# Estimates from a network trained on simulations

1. iron-titanium-hafnium metallic glass (70 at.% Fe, 17 at.% Ti and 13 at.% Hf): ML-DFT (r2SCAN) (remark: a learned potential made the glass) energy of formation 0.02 eV per atom
2. K$_{3}$BiHg$_{2}$O$_{6}$ (C2/m, #12): ML-DFT (r2SCAN) effective mass of electrons 0.48 m₀
3. PdGa on Si(001): ML-r2SCAN with HSE06 band edges (remark: this method failed a lab check) n-type SBH 0.64 eV
4. W8Ta2Rh (C2/m): ML-DFT (r2SCAN) ħω_p 4.38 eV
5. CsBaHf$_{6}$N$_{9}$ (P1, #1): ML-DFT (PBEsol) shear modulus 50 GPa
6. Ni$_{13}$Si$_{2}$ (021) surface (P-1, #2): ML-DFT (r2SCAN) specific surface energy 2.14 J/m^2
7. MgSO$_{4}$ (I4$_{1}$/amd, #141): ML-DFT (r2SCAN) bulk modulus K 107 GPa
8. monolayer WSSe (S side down) on Pd(100): ML-r2SCAN+rVV10 with HSE06 band edges (remark: this method failed a lab check) n-type SBH 0.91 eV